PtAs2 in P43212; ML-r2SCAN; m_h* 0.35 m_0
lithium thallium scandium chloride (LiTl2ScCl6) in R-3, rhombohedral; ML-r2SCAN+rVV10; m_h* 1.53 m_0